However they are worded, all statements below give machine-learned estimates of the named method's results, not calculations or measurements. Some random noise has been added.

The estimated DFT-r2SCAN film-substrate work of separation (including relaxation, with the impurity remaining on the surface where it is more stable) for the antimony(0001)/lanthanum gallate (120) interface after the addition of 12.2 atoms of chlorine per square nanometre (remark: not checked against measurements) is 0.2 J/m2.
[estimated DFT-r2SCAN] The segregation energy (final minus initial energy as the dopant leaves the semiconductor interior for the best interface site) for a single molybdenum interstitial at the europium/germanium(001) interface (remark: an idealized interface) is -3.94 eV.
Estimated DFT-HSE06 | interstitial Co next to interstitial Pt in zinc-blende SiGe (F-43m, an ordered alloy) | pair binding energy (energy released on pairing) for neutral pair from neutral constituents | 0.9 eV
The short answer is that the estimated DFT-r2SCAN solute segregation energy (energy with the dopant at its preferred interface site less that with it in the semiconductor) for gallium at a site normally held by Si at the niobium/SiGe(110) interface (remark: an idealized interface) is about -0.58 eV.
The segregation energy for selenium substituting for Si at the interface of gold on silicon(111) (remark: an idealized interface), according to estimated DFT-r2SCAN, is -1.7 eV.
For the C–Cd complex (C_i–Cd_C) in cubic diamond (C), the complex binding energy (isolated defects minus complex) for neutral pair from neutral constituents at the estimated DFT-HSE06 level of theory is about 2.9 eV.
Estimated DFT-HSE06 predicts the Eb (neutral pair from neutral constituents, positive means attraction) for Al on Zn's site next to interstitial Nb in InGaZnO4 (P2/m, an ordered alloy) to be -0.4 eV.
With estimated DFT-HSE06, the binding energy (positive if they attract) (between neutral defects) for Na on Al's site next to interstitial Mo in wurtzite AlN (P63mc) is about 6.5 eV.
If estimated DFT-r2SCAN is used for indium(101) on vanadium carbide (110) with boron impurities at 2.8e14 cm⁻² between them (remark: not checked against measurements), the resulting relaxed adhesion energy (work per area to split the interface, minimized over which surface keeps the impurity) is 1.2 J/m2.
Estimated DFT-r2SCAN predicts the work of separation (relaxed separated slabs minus the joined interface, per unit area, with the impurity on its preferred side) for an overlayer of iridium(111) on ruthenium dioxide (110) with 1.1e15 oxygen atoms per square centimetre at the buried interface (remark: not checked against measurements) to be 0.1 J/m2.
In this work, the interfacial work of separation (both surfaces relaxed, impurity retained by the one that binds it more strongly) for the magnesium(0001)/W-terminated ditungsten boride (001) interface after the addition of titanium impurities at 3.8e14 cm⁻² (remark: this method has passed no lab check, and failed one on pairs that react) at the estimated r2SCAN+rVV10 level is 2.7 J/m2.
In estimated DFT-HSE06, the association energy (neutral defects, energy cost of separating the pair) associated with interstitial Pt next to interstitial Ta in diamond cubic Si (Fd-3m) is about 0.94 eV.
Estimated DFT-HSE06 puts the complex binding energy for neutral defects (isolated defects minus complex) for the phosphorus-platinum pair (P_{S}–Pt_{i}) in zinc-blende ZnS (F-43m) at 2.95 eV.
We report the estimated DFT-HSE06 pairwise binding energy for the first-neighbour pair formed by an added zinc atom on top of the layer and a single platinum adatom in molybdenum diselenide monolayer (remark: all defects neutral) as 2.1 eV.
The table lists the estimated DFT-HSE06 association energy (neutral defects, isolated defects minus complex) for the Zn–Cu complex (Zn(i)–Cu(i)) in wurtzite BeO (P63mc) as 0.3 eV.
As for Mn on Si's site next to interstitial N in zinc-blende SiGe (F-43m, an ordered alloy), the binding energy (positive if they attract) (between neutral defects) with estimated DFT-HSE06 comes out at about 2.0 eV.
